Surrogate-model predictions for known or invented materials.

bilayer AuSe
functional: ML-r2SCAN+rVV10
remark: this method failed a lab check
W_sep: 0.400 J/m^2

hexagonal Ti3Cr2Ag2O10 in P63cm, hexagonal
functional: ML-r2SCAN+U
conduction-band effective mass: 3.6 m_0

cubic K2Pb2Te3(100) slab in I213, cubic
functional: ML-r2SCAN+rVV10
ionization potential: 4.46 eV

a-Sc0.7Al0.3O1.5/4H-SiC stack
functional: ML-r2SCAN with hybrid band edges
remark: a learned potential made the glass; this method failed a lab check
electron barrier height: 0.89 eV

tetragonal Al4Ge2SeO in I-4, tetragonal, Mg atom occupying an Al lattice site (MgAl)
functional: an ML model of the study of a defect (r2SCAN, against HSE06's band edges)
remark: further charges may be stable
ΔHf of the defect at EF = E_VBM + Eg/2 in its most favorable growth limit: 1.73 eV

Mn8V3CrSb4O24 in C2
functional: ML-r²SCAN
ΔHf: -2.02 eV/atom

monoclinic La6GeBi2Se3 in C2/m, monoclinic
functional: ML-r2SCAN+rVV10
ΔHf: -1.76 eV/atom

TaNi2(001) on SrMg2N2(10-11)
functional: ML-r2SCAN+rVV10 with HSE06 band edges
remark: this method failed a lab check
Schottky barrier Φn: 1.34 eV

rhombohedral Co3Rh2Pd4 in R-3m, rhombohedral
functional: ML-r²SCAN
ΔHf: 0.04 eV/atom

Ba2Zn2P3 in C2/m
functional: ML-r2SCAN+rVV10
conduction-band effective mass: 0.46 m_0

Pnma LaLuO3(100) on Pnma YF3(010)
functional: ML-r2SCAN+rVV10
remark: this method failed a lab check
ideal work of separation: 1.34 J/m^2

KTa0.5Sb0.5O3/LaGa0.5In0.5O3 heterojunction grown on KNbO3(001)
functional: an ML model of a dielectric-dependent hybrid + spin-orbit coupling
remark: this method failed a lab check
conduction band discontinuity ΔEc (positive if higher in the second layer): 0.81 eV